# Learned estimates of DFT results for possibly hypothetical materials (not calculations)

Q: What does ML-DFT (r2SCAN) give for the BeTe(001)–YCu5 interface?
A: The areal energy density of the interface is 0.1 J/m².

Q: What does ML-DFT (r2SCAN) give for the AlN(10-10)–Gd3Si5 interface?
A: The areal energy density of the interface is 1.6 J/m².

Task: estimate the ML-DFT (r2SCAN) result for the 4H-SiC(0001)–TiPdGe interface.
Answer: areal energy density of the interface 1.3 J/m²

Task: estimate the ML-DFT (r2SCAN) result for the CdZnTe2(110)–CuAl interface.
Answer: areal energy density of the interface 1.0 J/m²

Task: estimate the ML-DFT (r2SCAN) result for the GaP(001)–Ti2Pd interface.
Answer: areal energy density of the interface -0.2 J/m²

Q: What does ML-DFT (r2SCAN) give for TaSi2 on BP(001)?
A: The areal energy density of the interface is 1.9 J/m².

Task: estimate the ML-DFT (r2SCAN) result for the 3C-SiC(110)–HfIr3 interface.
Answer: areal energy density of the interface 2.0 J/m²

Task: estimate the ML-DFT (r2SCAN) result for the InGaP2(110)–HfSi2 interface.
Answer: areal energy density of the interface 0.4 J/m²